Source of all values: a machine-learned model estimating the named method's output, not calculations or measurements. Some random noise has been added.

The ML-predicted r2SCAN+rVV10 functional places the relaxed film-substrate work of separation for the Pd (111)/La<sub>2</sub>O<sub>3</sub> (0001) (A-type sesquioxide structure) junction incorporating 11.2 atoms of sulfur per square nanometre (remark: this method failed a lab check: a work of adhesion's change between two substrates) at 0.8 J/m^2.
For Pt (001) on RuO<sub>2</sub> (101) (rutile structure) with fluorine at a dose of 8.2e14 cm^-2 between them (remark: not checked against measurements), the interfacial work of separation (both surfaces relaxed, impurity retained by the one that binds it more strongly) expected from ML-predicted DFT-r2SCAN is 1.10 J/m^2.
Density functional theory with ML-predicted DFT-r2SCAN puts the relaxed film-substrate work of separation for Au (111)/VSi<sub>2</sub> (0001) (C40 structure) with 5.6e14 sulfur atoms per square centimetre between film and substrate (remark: not checked against measurements) at 0.36 J/m^2.
Applied to the Sn (100)/W<sub>2</sub>C (111) (ζ-Fe2N structure) stack with sulfur at 7.1 atoms per nm² between the layers (remark: not checked against measurements), ML-predicted DFT-r2SCAN gives the work of separation as about 0.3 J/m^2.
Using ML-predicted r2SCAN+rVV10, we find that the relaxed adhesion energy (work per area to split the interface, minimized over which surface keeps the impurity) for Nb-terminated NbB<sub>2</sub> (0001) (aluminium diboride structure) coated with Sb (0001), with 12.9 fluorine atoms per square nanometre at the boundary (remark: this method has passed no lab check, and failed one on pairs that react) is 0.4 J/m^2.
For the relaxed work of separation (cost per unit area of detaching the film, with the impurity on the more favourable face) for Au (111) on LiNbO<sub>3</sub> (11-20) (lithium niobate structure) with 12.2 titanium atoms per square nanometre where the two meet (remark: not checked against measurements), the ML-predicted DFT-r2SCAN value is 2.8 J/m^2.
If you need the relaxed separation energy per unit area for the Pd (111)/Pt-terminated PtCoO<sub>2</sub> (0001) (delafossite structure) interface after the addition of magnesium at a dose of 4.2e14 cm^-2 (remark: this method has passed no lab check, and failed one on pairs that react), ML-predicted r2SCAN+rVV10 gives 3.4 J/m^2.
Within the ML-predicted r2SCAN+rVV10 approximation, the film-substrate work of separation (including relaxation, with the impurity remaining on the surface where it is more stable) for Sn (100) in contact with SnO (001) (litharge structure) across an interface containing silicon impurities at 1.2e15 cm⁻² (remark: this method failed a lab check: a work of adhesion's change between two substrates) takes the value 0.5 J/m^2.
In ML-predicted DFT-r2SCAN, the work of separation associated with CoSi (110) (FeSi structure) coated with Au (001), with 1.2e15 oxygen atoms per square centimetre at the boundary (remark: not checked against measurements) is about 0.6 J/m^2.
In ML-predicted r2SCAN+rVV10, the relaxed separation work (lower of the values for leaving the impurity on the film or on the substrate) associated with Mo (110) bonded to ZrO<sub>2</sub> (210) (polar orthorhombic hafnia structure) with 10.3 atoms of fluorine per square nanometre in between (remark: this method failed a lab check: a work of adhesion's change between two substrates) is 1.29 J/m^2.
The predicted work of separation for the Ag (001)/SnO<sub>2</sub> (101) (rutile structure) stack with a sheet density of 9.2e14 carbon atoms per cm² between the layers (remark: this method failed a lab check: a work of adhesion's change between two substrates), using ML-predicted r2SCAN+rVV10, is about 0.8 J/m^2.
